Machine-learning estimates, not calculations

Rh (110) [Fm-3m] grown on ZrGe2 (021) [Cmcm] by ML-estimated r2SCAN+rVV10 => separation work 4.21 J/m²
R-3m PtTe(0001) on Pnma NiSi(001) by ML-estimated r2SCAN+rVV10 => separation work 1.15 J/m²
TaN (100) [Fm-3m] grown on Mo5Si3 (101) [I4/mcm] by ML-estimated r2SCAN+rVV10 => separation work 3.18 J/m²
YB2 (10-10) [P6/mmm] grown on TbTe (100) [Fm-3m] by ML-estimated r2SCAN+rVV10 => separation work 1.89 J/m²